ML estimates for known or invented materials (not simulated directly).

[ML-r2SCAN+rVV10 with HSE06 band edges] ordered SnSe0.5S0.5 (space group P2_1/m), Sn vacancy (V_{Sn}) (remark: further charges may be stable): (0/−1) charge transition level above the VBM = 0.00 eV
[ML-r2SCAN with HSE06 band edges] Zn on GaN(10-10) (remark: this method failed a lab check): n-type Schottky barrier height = 1.08 eV
[ML-r2SCAN] Ti2V2Ga3 (space group Cmmm): ΔH_f = -0.37 eV atom⁻¹
[ML-HSE06 + SOC] ZnMgSe (Zn fraction 0.75)/In0.5Al0.25Ga0.25P heterostructure, coherently strained to (001)-oriented InP (remark: this method failed a lab check): band offset VBM(first layer) − VBM(second layer) = -0.55 eV
[ML-r2SCAN] bismuth arsenate (space group I-4): isotopically pure average lattice thermal conductivity at room temperature (r2SCAN, BTE) = 1.79 W/m-K
[ML-r2SCAN] FeRh12B6 (space group Ibam): bulk resistivity at room temperature = 55 μΩ cm
[ML-r2SCAN+rVV10] CsSm2CuSe4 (space group Cmcm): hole effective mass m_p* = 0.88 mₑ
[ML-r2SCAN] V2PdPt9 (space group P4/mmm): estimated bandgap energy = 0.00 eV
[ML-r2SCAN+rVV10] amorphous 50.4In2O3-36.1ZnO-13.5WO3 (mol%) (remark: a learned potential made the glass): formation energy = -1.80 eV atom⁻¹
[ML-r2SCAN] Ba3Sr3NbO8 (space group R-3m), neutral O vacancy (V_{O}), O-rich: formation enthalpy = 6.40 eV
[ML-HSE06 + SOC] In0.4375Al0.0625Ga0.5As/GaAsSb (Sb fraction 0.8125) heterostructure, coherently strained to (110)-oriented CdTe (remark: this method failed a lab check): band offset VBM(first layer) − VBM(second layer) = -0.30 eV
[ML-HSE06] MgAu2HfO4(101) surface (space group Pbcn), from the bulk band edges: VBM depth below vacuum = 5.77 eV
[ML-r2SCAN+rVV10 with HSE06 band edges] F-43m InP(110) on R-3m LiRhO2(10-14): band offset VBM(film) − VBM(substrate) = 0.32 eV
[ML-r2SCAN+U] Mn2Pt2O7 (space group Fd-3m): shear modulus G = 91 GPa
[ML-r2SCAN] amorphous Ge16Te32Se52 (remark: a learned potential made the glass): low-frequency dielectric constant = 14.3
[ML-r2SCAN] KNa2Li6As3O12 (space group C2/c): average linear thermal expansion coefficient at room temperature = 20.6 10⁻⁶/K
[ML-r2SCAN+rVV10] amorphous Na75Si13Y12 oxynitride with 17% N (remark: a learned potential made the glass): mass density (ρ) = 3.20 g/cc
[ML-r2SCAN with HSE06's shift] amorphous Si86Zr14 oxynitride with 5% N (remark: a learned potential made the glass; this method failed a lab check): estimated optical gap E_opt from Tauc extrapolation = 5.52 eV
[ML-r2SCAN+rVV10] Nd2CoSn4Au(211) surface (space group P-43m): WF = 3.95 eV
[ML-r2SCAN+rVV10 with HSE06 band edges] I4/mmm In(110) on P-3m1 ZrS2(0001) (remark: this method failed a lab check): n-type Schottky barrier height = 0.27 eV
[ML-r2SCAN with HSE06's shift] amorphous 63Bi2O3-28Li2O-9B2O3 (mol%) (remark: a learned potential made the glass; this method failed a lab check): estimated optical gap E_opt from Tauc extrapolation = 3.15 eV
[ML-r2SCAN+rVV10 with HSE06 band edges] film of Pt(001) on SnO2(110): n-type Schottky barrier height = 0.23 eV
[ML-r2SCAN] Sr2MnOS3 (space group Cmc2_1), neutral O vacancy (V_{O}), O-rich: formation enthalpy = 3.26 eV
[ML-r2SCAN] CrNi5Rh6 (space group Cmmm): Drude plasma frequency = 5.35 eV
[ML-r2SCAN+rVV10, without spin-orbit coupling, averaged at 300 K, over all directions] CsGdTeCl2 (space group Pnma): mean hole effective mass m_h* = 0.99 mₑ
[ML-r2SCAN with HSE06 band edges] LaTe on InAlAs2(110) (remark: this method failed a lab check): n-type Schottky barrier height = 0.47 eV
[ML-r2SCAN] CdIn2SnAs4(102) surface (space group I-42m): VBM depth below vacuum = 5.07 eV
[ML-r2SCAN] TiFeBiTe2Se2 (space group Pmn2_1): Drude plasma frequency = 1.15 eV
[ML-r2SCAN] Ba8ZrGe7O24 (space group I4mm), neutral Ge vacancy (V_{Ge}), Ge-rich: formation enthalpy = 7.94 eV
[ML-r2SCAN+rVV10] rhombohedral MoS2(0001) covered by orthorhombic AlInN2(100) [wurtzite (11-20)] (remark: this method failed a lab check): ideal work of separation = 0.49 J m⁻²
[ML-r2SCAN] Fr9Al4Ga2F27 (space group R-3): effective mass of electrons = 0.46 mₑ
[ML-r2SCAN] La3Ni2Rh4 (space group C2/m): ΔH_f = -0.53 eV atom⁻¹